Estimates, from a fitted model

For each compound: ML-estimated Debye θ [kelvins]; ML-estimated bulk modulus [GPa]
barium terbium cobalt oxide BaTb2CoO5 is 365 132
AsRu2 (Pnma) is 334 219
YAl3Cu is 459 89
monoclinic hafnium zirconium oxide Hf0.7Zr0.3O2 (P2_1/c) is 503 185
Ir0.7Al0.3 (Fm-3m) is 313 288
ScOSn is 317 80
Cd2Sn intermetallic is 176 45.9
La5ZnNi14 intermetallic is 275 112
cobalt nickel telluride Co0.75Ni0.25Te3 is 243 69
VH6C2Bi5F4 is 164 28.7
TiNiAs is 385 151
CrNi2Ge is 269 167
ytterbium iridium germanide YbIr2Ge2 is 229 160
GdRh3C0.56B0.44 is 313 187
VBTeH7C2O5 is 319 26.2
orthorhombic scandium palladium cobalt silicide Sc3Pd0.99Co0.01Si3 (Pnma) is 471 116
V0.7Ta0.3 is 296 188
EuCu3Ru4O12 is 479 229
Lu2Ni3Pt5 intermetallic is 259 186
In1.014Pd0.812Au0.086Co0.086 intermetallic is 228 118
potassium sodium cobalt sulfide K0.9215Na0.0285Co1.86S2 is 274 45.9
hexagonal Si0.05Sn0.95Te (P6_3mc) is 184 33.9
Pt20.4Ru5.7As3.861Si0.039 is 237 247
BaSbS is 199 37.0
TiCoBi intermetallic is 320 128
barium copper phosphide Ba2Cu6P5 is 293 75
CoH20Cl14O12 (P-1) is 214 11.0
ScRh6Fe6 intermetallic is 385 191
Ti3Si0.4Ge0.6C2 is 728 174
CaSiP is 432 60
strontium sodium copper antimonide Sr0.85Na0.15Cu2Sb2 is 227 62
ZrRuCu4 is 342 172